About these data: all values are estimated by a machine-learned model of the named method and are neither calculated nor measured. Some random noise has been added.

When a film of Cu(111) on ZrN(110) (rock salt structure) with Ti at a dose of 3.4e14 cm^-2 at the interface (remark: not checked against measurements) is treated with ML-r2SCAN, the relaxed work of separation (impurity left on the energetically preferred surface) is 2.4 J/m2.
ML-r2SCAN puts the relaxed work of separation (cost per unit area of detaching the film, with the impurity on the more favourable face) for a film of Pt(111) on HfO2(001) (baddeleyite structure) with F at 0.20 monolayer coverage at the interface (remark: not checked against measurements) at 1.14 J/m2.
Property: interfacial work of separation; system: Mo(110) deposited over B at a dose of 1.4e15 cm^-2 on TaN-ended ε-Fe2N-type Ta2N(10-11) (remark: this method has passed no lab check, and failed one on pairs that react); ML-r2SCAN+rVV10 value: 4.0 J/m².
The table lists the ML-r2SCAN+rVV10 relaxed separation work for Tl(0001) on lithium niobate-type LiTaO3(10-10) with an amount of F equivalent to 1.67 ML where the two meet (remark: this method failed a lab check: a work of adhesion's change between two substrates) as 0.8 J/m².
ML-r2SCAN work of separation (relaxed, with the impurity staying on whichever surface gives the lower energy) for the Mo(110)-on-NbC(001) (rock salt structure) interface carrying C impurities at 5.0e14 cm⁻² (remark: not checked against measurements): about 2.6 J/m².
According to ML-r2SCAN, the work of separation (relaxed separated slabs minus the joined interface, per unit area, with the impurity on its preferred side) for In(101) in contact with MoSi-ended Mo3Si(001) (A15 structure) across an interface containing Cl at an areal density of 5.1 nm^-2 (remark: not checked against measurements) equals 0.66 J/m2.
We report the ML-r2SCAN+rVV10 relaxed work of separation (impurity left on the energetically preferred surface) for a layer of Mg(0001) on a substrate of B-ended MgB2(0001) (aluminium diboride structure) with Cl at 12.3 atoms per nm² sandwiched between them (remark: this method has passed no lab check, and failed one on pairs that react) as 2.6 J/m2.
With ML-r2SCAN, the work of separation (relaxed separated slabs minus the joined interface, per unit area, with the impurity on its preferred side) for the Ca(001)/aluminium diboride-type ScB2(10-11) interface with a sheet density of 2.4e14 O atoms per cm² (remark: not checked against measurements) is 1.8 J/m².
In the case of Cu(001) on NbC(110) (rock salt structure) with 13.2 atoms of F per square nanometre where the two meet (remark: not checked against measurements), the separation energy per unit area (after relaxation, impurity kept on the side that minimizes the energy) from ML-r2SCAN is 1.2 J/m².
Our ML-r2SCAN+rVV10 estimate of the relaxed work of separation (impurity left on the energetically preferred surface) for the interface between Ag(111) and X1 oxyorthosilicate-type La2SiO5(-101) containing 9.7 atoms of Si per square nanometre (remark: this method failed a lab check: a work of adhesion's change between two substrates) is about 0.8 J/m2.
Entry for the interface between Cr(110) and Ni2Si(100) (Co2Si structure) containing Cl at a coverage of 0.56 ML (remark: this method has passed no lab check, and failed one on pairs that react): ML-r2SCAN+rVV10 relaxed work of adhesion = about 0.61 J/m2.
We report the ML-r2SCAN relaxed work of separation for the Ta(110)-on-bixbyite-type Sc2O3(110) interface carrying Cl at an areal density of 5.9 nm^-2 (remark: not checked against measurements) as 0.18 J/m².
The value we adopt for the ML-r2SCAN work of separation of a layer of In(101) on a substrate of TiSi-ended Mn5Si3-type Ti5Si3(10-11) with 1.1e15 Mg atoms per square centimetre sandwiched between them (remark: not checked against measurements) is 1.4 J/m².
The ML-r2SCAN relaxed work of separation (cost per unit area of detaching the film, with the impurity on the more favourable face) for the Ir(111)/GaN(10-10) (wurtzite structure) junction incorporating Mn at a dose of 9.1e14 cm^-2 (remark: not checked against measurements) is 2.6 J/m².
The predicted separation energy per unit area (after relaxation, impurity kept on the side that minimizes the energy) for scheelite-type SrMoO4(112) coated with Pt(001), with S at 4.6 atoms per nm² at the boundary (remark: not checked against measurements), using ML-r2SCAN, is 0.2 J/m².
